Neither calculated nor measured, every value below is a machine-learned model's estimate of what the named method would find. Some random noise has been added.

The entry for an overlayer of Rh(111) on Si-terminated La2SiO5(010) with 12.9 atoms/nm² of C at the buried interface (remark: this method failed a lab check: a work of adhesion's change between two substrates) records the estimated r2SCAN+rVV10 relaxed separation energy per unit area as 0.9 J m-2.
The estimated DFT (r2SCAN) relaxed work of separation (impurity left on the energetically preferred surface) for the interface between Ag(111) and baddeleyite-structured HfO2(001) containing 10.1 atoms of F per square nanometre (remark: not checked against measurements) is 1.12 J m-2.
Going by estimated r2SCAN+rVV10, the relaxed work of separation for Cu3Au(111) on Al-terminated Ti2AlN(0001) with 0.62 ML of P where the two meet (remark: this method has passed no lab check, and failed one on pairs that react) should be 1.5 J m-2.
Modelling the Fe(110)/Ni2B(101) boundary decorated with 7.9 atoms/nm² of S (remark: this method has passed no lab check, and failed one on pairs that react) with estimated r2SCAN+rVV10, one finds that the interfacial work of separation is about 1.8 J m-2.
For the work of separation after relaxation for the Au(001)/IrO2(100) junction incorporating Mn at 8.3 atoms per nm² (remark: not checked against measurements), the estimated DFT (r2SCAN) value is 1.5 J m-2.
Property: work of adhesion (energy per area to part the interface into relaxed surfaces, leaving the impurity where the energy is lower); system: the W(110)/LaAlO3(10-14) boundary decorated with an amount of Mn equivalent to 0.83 ML (remark: not checked against measurements); estimated DFT (r2SCAN) value: about 1.6 J m-2.
Q: What is the estimated DFT (r2SCAN) relaxed work of separation (impurity left on the energetically preferred surface) for the In(101)/Sr-terminated SrVO3(001) interface after the addition of H at 1.25 monolayer coverage (remark: not checked against measurements)? A: 0.0 J m-2.
The estimated r2SCAN+rVV10 value of the interfacial work of separation for Ir(111) in contact with baddeleyite-structured ZrO2(111) across an interface containing 0.62 ML of C (remark: this method failed a lab check: a work of adhesion's change between two substrates) is 0.9 J m-2.
The estimated DFT (r2SCAN) number for the separation energy per unit area (after relaxation, impurity kept on the side that minimizes the energy) of an overlayer of Nb(110) on Ti-terminated Ti2AlN(0001) with a sheet density of 6.5e14 Al atoms per cm² at the buried interface (remark: not checked against measurements) is 2.8 J m-2.
